Estimates for ideal, clean interfaces

[ML-r2SCAN+rVV10] trigonal Sb2Te (0001) on a tetragonal Ti2N (110) substrate: work of separation (WoS) = 2.77 J/m^2
[ML-r2SCAN+rVV10] bcc V (100) on an orthorhombic PbCl2 (100) substrate (remark: this method failed a lab check: work of separation): work of separation (WoS) = 1.54 J/m^2
[ML-r2SCAN+rVV10] α-BiTaO4 (010) on a monoclinic AlGa3N4 (010) [wurtzite (11-20)] substrate: work of separation (WoS) = 1.34 J/m^2
[ML-r2SCAN+rVV10] α-Ga (111) on a tetragonal TiH2 (101) substrate: work of separation (WoS) = 1.59 J/m^2
[ML-r2SCAN+rVV10] cubic Ta3Al2C (100) on a tetragonal CaMoO4 (112) substrate (remark: this method failed a lab check: work of separation): work of separation (WoS) = 1.9 J/m^2
[ML-r2SCAN+rVV10] monoclinic As2Te3 (201) on a tetragonal ZnF2 (100) substrate: work of separation (WoS) = 0.27 J/m^2
[ML-r2SCAN+rVV10] C40 TaGe2 (10-11) on a bcc Na (110) substrate: work of separation (WoS) = 1.38 J/m^2
[ML-r2SCAN+rVV10] cubic TiN (100) on a monoclinic SrGa4O7 (100) substrate (remark: this method failed a lab check: work of separation): work of separation (WoS) = 2.11 J/m^2
[ML-r2SCAN+rVV10] Fm-3m Co2MnSi(110) on I4/mmm TaNi2(110): work of separation (WoS) = 4.43 J/m^2
[ML-r2SCAN+rVV10] tetragonal CuBSe2 (110) on a trigonal MgI2 (0001) substrate: work of separation (WoS) = 0.19 J/m^2
[ML-r2SCAN+rVV10] tetragonal TiAl (110) on a tetragonal TeO2 (100) substrate (remark: this method failed a lab check: work of separation): work of separation (WoS) = 3.92 J/m^2
[ML-r2SCAN+rVV10] cubic Pd3Sn (100) on a tetragonal FePt (001) substrate: work of separation (WoS) = 4.87 J/m^2
[ML-r2SCAN+rVV10] tetragonal AgIn5Se8 (001) on a monoclinic Ga2O3 (100) substrate: work of separation (WoS) = 0.33 J/m^2
[ML-r2SCAN+rVV10] cubic BaNbO3 (100) on an orthorhombic RuAs2 (101) substrate (remark: this method failed a lab check: work of separation): work of separation (WoS) = 2.17 J/m^2
[ML-r2SCAN+rVV10] α-W (110) on an orthorhombic Pd7Se4 (110) substrate: work of separation (WoS) = 3.83 J/m^2
[ML-r2SCAN+rVV10] Mo (110) on a graphite-type C (0001) substrate (remark: this method failed its lab check): interfacial cleavage energy = 0.91 J/m^2